Predictions of a model fitted to DFT for possibly hypothetical materials (not first-principles results):

With ML-r2SCAN+rVV10 with HSE06 band edges, we obtain for silver(110)/ML WSSe (S side down) (remark: this method failed a lab check) an electron barrier of 0.29 eV.
Calculations on the titanium/c-BN(001) interface with ML-r2SCAN with HSE06 band edges (remark: this method failed a lab check) yield an electron barrier of 3.09 eV.
Calculations on the niobium nitride (100) (Fm-3m)/magnesium heptaboride (011) (Imma) contact with ML-r2SCAN+rVV10 with HSE06 band edges (remark: this method failed a lab check) yield an electron barrier of 1.26 eV.
With ML-DFT-r2SCAN, we obtain for As at infinite dilution in metallic rhodium (No. 225) a heat of solution from its element of -0.21 eV.